| Formula | Symmetry | System | Method | Ionization potential (IP) [eV] |
|---|---|---|---|---|
| LiMgF3 | R-3c | (10-10) surface, from the bulk band edges | ML-r2SCAN meta-GGA | 9.14 |